The (001) surface of SrAuZn$_3$ (space group I4mm, no. 107) was studied in ML-r2SCAN meta-GGA, where its E$_{vac}$ − E$_F$ equals 2.80 eV.